Surrogate-model predictions

ML-predicted r2SCAN+rVV10 gives P-3m1 MgI2(01-11) on R-3m NaHoS2(10-14) an ideal work of separation of 0.43 J/m2. ML-predicted r2SCAN+rVV10 predicts that a film of terbium nitride (100) on yttrium disilicate (010) has an ideal work of separation of 1.34 J/m2. ML-predicted r2SCAN+rVV10 predicts that P21/m TaSe3(001) on Pm-3m AuZn(100) has an ideal work of separation of 1.24 J/m2. ML-predicted r2SCAN+rVV10 gives a film of NaTlO2(10-14) on dicalcium silicate (100) an ideal work of separation of 0.91 J/m2. ML-predicted r2SCAN+rVV10 predicts that a film of ZrRu(100) on lithium(100) has an ideal work of separation of 2.53 J/m2. ML-predicted r2SCAN+rVV10 gives a film of actinium dihydride (110) on magnesium orthogermanate (110) (remark: this method failed a lab check: work of separation) an ideal work of separation of 2.47 J/m2. ML-predicted r2SCAN+rVV10 predicts that a film of Ti3InN(110) on zinc gallate (110) (remark: this method failed a lab check: work of separation) has an ideal work of separation of 3.68 J/m2. ML-predicted r2SCAN+rVV10 gives Pmc21 AlGaN2(010) [wurtzite (10-10)] on Pnma BaI2(001) an ideal work of separation of 0.69 J/m2. ML-predicted r2SCAN+rVV10 gives I4/mcm Hf2Ge(211) on P4/nmm PbClF(001) (remark: this method failed a lab check: work of separation) an ideal work of separation of 1.06 J/m2. ML-predicted r2SCAN+rVV10 gives a film of trititanium aluminide (0001) on scandium trialuminide (111) an ideal work of separation of 3.68 J/m2. ML-predicted r2SCAN+rVV10 gives I-42d SiO2(110) on R-3m CuGaO2(01-12) an ideal work of separation of 1.21 J/m2. ML-predicted r2SCAN+rVV10 gives Au(001) on CaF2(110) (fluorite structure) (remark: this method failed a lab check: a work of adhesion's change between two substrates) an ideal work of separation of 0.53 J/m2. ML-predicted r2SCAN+rVV10 gives a film of scandium niobate (010) on AlInN2(110) [wurtzite (10-10)] an ideal work of separation of 1.18 J/m2. ML-predicted r2SCAN+rVV10 gives a film of zirconium monogermanide (001) on Pt3Ge2(100) an ideal work of separation of 3.16 J/m2. ML-predicted r2SCAN+rVV10 gives a film of YbHg(100) on silver hexafluorotantalate (110) (remark: this method failed a lab check: work of separation) an ideal work of separation of 2.19 J/m2. ML-predicted r2SCAN+rVV10 predicts that a film of strontium fluoride (111) on Bi2Te2S(0001) has an ideal work of separation of 0.27 J/m2.